These calculated values have been blurred a little, so none is exact.

For reference, the approximate r2SCAN (VASP, relaxed, k points: 4) energy change on segregation from the bulk for B for Si in plane 5 (site 2, with 4 Si as neighbours) at a contact of amorphous Ti0.50Si0.50 on Si, sample 20 is -0.04 eV.
As for the Cl-S pair (Cl_O–S_O) in monoclinic gallium oxide, the E_bind (neutral pair from neutral constituents, isolated defects minus complex) with approximate HSE comes out at about 0.0 eV.
The predicted solute-vacancy binding energy (positive = attractive) for diffusion of the Ga_Mo-Va_Mo complex in cubic molybdenum (Im-3m, bcc), using approximate r²SCAN, is 0.3 eV.
We consider the C-Ta pair (C_O–Ta_Hf) in ferroelectric orthorhombic hafnium oxide (remark: some electrons of C_O–Ta_Hf(-5) may be the host's own; C_O–Ta_Hf(-5) may not be converged), for which the approximate HSE metastable ε(4−/5−) − E_v is about 5.40 eV.
Density functional theory with approximate r2SCAN with HSE06 band edges puts the Schottky barrier Φ_n for PtSn4/ZnS (001) (remark: this method failed its lab check) at about 1.63 eV.
Method: approximate r²SCAN; property: relative energy when substituting for Si in the first Si0.75Ge0.25 atomic layer (main interface site = 0); structure: C in place of Ge or Si at the interface of Si on Si0.75Ge0.25(001) (1.66×10¹⁴ per cm²) (remark: the alloy is an ordered stand-in); value: 0.13 eV.
As for the Mg-N pair (Mg_In–N_P) in zinc-blende indium phosphide, the E_bind (neutral pair from neutral constituents, isolated defects minus complex) with approximate HSE comes out at 0.4 eV.
If you need the work of separation W_sep for Ba2PdF6 (100) [Cmce] on a SnTe (100) [Fm-3m] substrate, approximate r2SCAN+rVV10 gives 0.71 J/m2.
Approximate HSE06 + spin-orbit coupling | As substituting for Si in atomic plane 5 of the interface between amorphous Ti0.50(Si,Ge)0.50 and Si0.5Ge0.5 (site 1, coordinated by 1 Ge and 3 Si, sample 4) | change in electron Schottky barrier height | about -0.68 eV
Estimated Schottky barrier Φ_n for PtSn/Ge (110) (remark: this method failed its lab check) (approximate r2SCAN with HSE06 band edges): 0.58 eV.
If you need the interfacial segregation energy relative to bulk GaAs for O substituting for As at the In0.25Ga0.75As/GaAs(001) heterointerface (0.78×10¹⁴ per cm²), approximate r²SCAN gives about -0.43 eV.
If you need the ε(3−/4−) − E_v for a beryllium divacancy (Va_Be–Va_Be) in wurtzite beryllium oxide (P63mc) (remark: v_Be–v_Be(-3) may not be converged; v_Be–v_Be(-4) may not be converged; v_Be–v_Be can rearrange into a lower defect), approximate PBE0 gives about 4.57 eV.
Within approximate r2SCAN+rVV10, the work of separation W_sep for SnSe (010) [Cmcm] on a SrHfO3 (010) [Pnma] substrate comes to about 1.22 J/m2.
For a system consisting of the Ba0.5Sr0.5Hf0.5Ti0.5O3–LaxY1−xScO3 (x = 0.5) heterointerface on GdScO3(001) (remark: this method failed a lab check: barrier for electrons), the approximate dielectric-dependent hybrid + spin-orbit coupling E_c(second layer) - E_c(first layer) is 2.05 eV.
Approximate HSE06 + spin-orbit coupling E_v(first layer) - E_v(second layer) for the Si0.625Ge0.34375Sn0.03125–Si1−xGex (x = 0.8125) heterointerface on Ge(001): -0.20 eV.
